ML estimates for materials that may not exist (not simulated directly):

With ML-DFT (r2SCAN), we obtain for Mg2GeGaRu in P21/m a bulk modulus B of 85 GPa.
Calculations on AgAu(CP)4 in P2/c, No. 13 with ML-DFT (r2SCAN) yield a bulk modulus B of 36 GPa.
With ML-DFT (r2SCAN), we obtain for NbAuZnGa in Pmmm, No. 47 a bulk modulus B of 152 GPa.
Calculations on ZrZn3 in Pm-3m, No. 221 with ML-DFT (r2SCAN) yield a bulk modulus B of 107 GPa.
Calculations on LaNd2Hf2CdRh4 in P4/mmm, No. 123 with ML-DFT (r2SCAN) yield a bulk modulus B of 98 GPa.
Calculations on HBiYS3 in Cmcm, No. 63 with ML-DFT (r2SCAN) yield a bulk modulus B of 40 GPa.
With ML-DFT (r2SCAN), we obtain for BaRh(VO3)2 in R-3, No. 148 a bulk modulus B of 86 GPa.
Calculations on Sc2BiS in P6_3/mmc, No. 194 with ML-DFT (r2SCAN) yield a bulk modulus B of 81 GPa.
With ML-DFT (r2SCAN), we obtain for La6CoHf2Au in R3, No. 146 a bulk modulus B of 40 GPa.
Calculations on BaZn4Fe5O15 in R3m, No. 160 with ML-r²SCAN+U yield a bulk modulus B of 169 GPa.
Calculations on MgNbZn4 in F-43m, No. 216 with ML-DFT (r2SCAN) yield a bulk modulus B of 112 GPa.
Calculations on Sc2Cu4Ge4C in Cmce, No. 64 with ML-DFT (r2SCAN) yield a bulk modulus B of 119 GPa.
With ML-DFT (r2SCAN), we obtain for ScAu8In in Pma2, No. 28 a bulk modulus B of 132 GPa.
With ML-DFT (r2SCAN), we obtain for VW2Ta3 in Cmmm, No. 65 a bulk modulus B of 227 GPa.
Calculations on AlIn7Si8Se8 in Iba2, No. 45 with ML-r²SCAN+rVV10 yield a bulk modulus B of 39 GPa.
With ML-r²SCAN+rVV10, we obtain for C14H10F6N2 in P-1, No. 2 a bulk modulus B of 11 GPa.
With ML-DFT (r2SCAN), we obtain for Co3Ni2Ag3Ir6Ru4 in R-3, No. 148 a bulk modulus B of 232 GPa.
Calculations on La3Pd in P63/mmc with ML-DFT (r2SCAN) yield a bulk modulus B of 34 GPa.
Calculations on La5Ga in C2/m, No. 12 with ML-DFT (r2SCAN) yield a bulk modulus B of 27 GPa.
Calculations on Ag2GeTeS2 in Cmc2_1, No. 36 with ML-r²SCAN+rVV10 yield a bulk modulus B of 51 GPa.
Calculations on Cs2K4Mn3Sn3Te8Se4 in P-1, No. 2 with ML-r²SCAN+rVV10 yield a bulk modulus B of 16 GPa.
Calculations on Ni3Rh2Ag2 in C2/m, No. 12 with ML-DFT (r2SCAN) yield a bulk modulus B of 170 GPa.
With ML-DFT (r2SCAN), we obtain for ScMnZn in Cmcm, No. 63 a bulk modulus B of 74 GPa.
Calculations on Ta3Ga in P4/mmm, No. 123 with ML-DFT (r2SCAN) yield a bulk modulus B of 193 GPa.